Estimates for ideal, clean interfaces

Mn$_2$Au (110) deposited on Ir (111) by ML-r2SCAN+rVV10 → work of separation 4.43 J/m^2
TiGa$_3$ (101) deposited on rhombohedral Al$_2$O$_3$ (01-12) by ML-r2SCAN+rVV10 (remark: this method failed a lab check: work of separation) → work of separation 1.14 J/m^2